rhombohedral W₂CoBi₂Sr₂O₁₂ (R3̄m)
functional: ML-r²SCAN+U
energy span of the magnon dispersion: 1.0 meV